Surrogate-model predictions

Compound; Symmetry; System; Method; Remark; Result
C; Fd-3m; extra Na atom between lattice sites and Sn on the C sublattice on neighbouring sites; estimated HSE06; shallow levels aren't counted; transition level above valence band (+1/-1) 5.09 eV
orthorhombic Si2N2O; -; Li on Si's site next to a vacancy of N; ML-predicted HSE06; shallow levels aren't counted; -1/-2 level, VBM-referenced 2.72 eV
zinc-blende SiGe; -; substitutional arsenic on the germanium sublattice next to a V_Ge vacancy, an ordered alloy; ML-HSE06; shallow levels aren't counted; transition level above valence band (-1/-2) 0.89 eV
wurtzite GaN; P63mc; nearest-neighbor pair of substitutional tin on the gallium sublattice and hafnium on the gallium site; ML-estimated HSE06; shallow levels aren't counted; depth of the +2/+1 level below the CBM 0.11 eV
silicon; -; interstitial beryllium beside phosphorus at a silicon site; ML-HSE06; -; binding energy (positive if they attract) (Fermi level at the conduction band's bottom) 0.28 eV
rhombohedral YOF; -; interstitially diffusing Pd [+1]; ML-estimated r2SCAN; -; migration enthalpy 1.68 eV
α-Al2O3; -; first-neighbour pair formed by a single F interstitial and Cd occupying one Al site; ML-estimated HSE06; shallow levels aren't counted; 0/-1 level, VBM-referenced 1.38 eV
alpha-SnO; P4/nmm; Y on the Sn site beside substitutional Sc on the Sn sublattice; surrogate HSE06; shallow levels aren't counted; ε(+2/0) above the valence band maximum 0.06 eV
HfO2; Pca21; nearest-neighbor pair of a F interstitial and La at a Hf site; ML-predicted HSE06; -; binding energy (Fermi level at mid-gap) 0.47 eV
germanium; -; O at an interstitial site directly beside Ru on the Ge sublattice; ML-HSE06; shallow levels aren't counted; energy of the +2/+1 transition above the valence band top 0.22 eV
anatase TiO2; -; first-neighbour pair formed by Cu at a site normally held by Ti and a single Y atom replacing Ti; ML-estimated HSE06; -; neutral-state association energy 0.77 eV
4H-SiC; P63mc; complex of Cl in place of one C atom and an O_C substitution; ML-predicted HSE06; shallow levels aren't counted; position of the +5/+3 level above the VBM 0.49 eV
rhombohedral LiTaO3; -; Mn atom at an interstitial site with charge +2; ML-predicted HSE06; -; hopping barrier for long-range diffusion 1.64 eV
Hf0.5Zr0.5O2 in hafnia's polar orthorhombic form, with Hf and Zr in alternate (001) planes; -; B_Hf substitutional defect adjacent to a single Li interstitial; surrogate HSE06; shallow levels aren't counted; ε(+2/+1) − E_V 0.67 eV
cubic Y2O3; -; Mg_Y substitution next to phosphorus replacing an oxygen atom; surrogate HSE06; shallow levels aren't counted; transition level for +4/+2 relative to the VBM 2.19 eV
zinc-blende InP; -; complex of Ta occupying one In site and an extra Cu atom between lattice sites at nearest-neighbour separation; ML-HSE06; shallow levels aren't counted; position of the +2/+1 level above the VBM 0.73 eV